Machine-learning estimates, not calculations

compound  system  theory  remark  result
zincite (zinc monoxide)  interstitial Ni adjacent to a substitutional Li impurity at the Zn site  estimated HSE06  shallow levels aren't counted  (1+/0) defect level above the top of the valence band 1.65 eV
alpha-quartz silicon(IV) oxide  interstitial N adjacent to a substitutional Ga impurity at the Si site  ML-estimated HSE06  -  binding energy for Ga_{Si} (q = 0) + N_{i} (q = +2) -> (Ga_{Si}–N_{i}) (q = +2) (positive = bound) 1.86 eV